Note: every value here is a machine-learned estimate of the named method's result; none was calculated or measured. Some random noise has been added.

In this work, the pair binding energy (energy of the isolated neutral defects minus that of the neutral pair) for interstitial Zr and interstitial Cl on neighbouring sites in zinc-blende GaP at the ML-HSE06 level is 1.6 eV.
The entry for a vacancy decorated with three In on adjacent substitutional sites in germanium with the Ta interstitial attached records the ML-HSE06 sequential binding energy (energy with which the preformed neutral cluster holds one further neutral interstitial) as 1.82 eV.
For the neutral-state binding energy for GaSb (F-43m) with one Ti atom in place of a host Ga atom sitting right next to P occupying one Sb site, the ML-HSE06 value is 0.89 eV.
At the ML-r2SCAN level, the work of adhesion (energy per area to part the interface into relaxed surfaces, leaving the impurity where the energy is lower) for the Bi(0001)/Mo-ended rhombohedral MoB2-type MoB2(0001) boundary decorated with 1.3e15 atoms/cm² of S (remark: not checked against measurements) is about 0.0 J/m2.
Next is Au(001) on ReB2(10-10) (rhenium diboride structure) with 6.2e14 atoms/cm² of Cl between them (remark: not checked against measurements), where ML-r2SCAN puts the work of separation (relaxed separated slabs minus the joined interface, per unit area, with the impurity on its preferred side) at 0.05 J/m².
The ML-HSE06 value of the interstitial trapping energy (energy before capture minus energy after, neutral charge states throughout) for a cluster of one Mg substituted next to a vacancy in Si (Fd-3m) with Sc at an interstitial site attached is 3.19 eV.
For the pair binding energy of a complex of one Co atom in an interstitial position and substitutional Re on the Si site at nearest-neighbour separation in HfSiO4 (I41/amd) (remark: all defects neutral), ML-HSE06 yields about 5.5 eV.
Evaluating the pair binding energy for Pt on a host lattice site with substitutional Pt as its nearest neighbour in Si (remark: all defects neutral) with ML-HSE06 gives 0.3 eV.
Property: association energy (energy released on pairing, with all species neutral); system: wurtzite GaN with a single Cu interstitial sitting right next to S at a site normally held by N; ML-HSE06 value: 0.77 eV.
Estimated binding energy (cost of moving the two defects far apart, all species neutral) for Ba occupying one Hf site and an interstitial Mo atom side by side in HfSiO4 (I41/amd) (ML-HSE06): 7.3 eV.
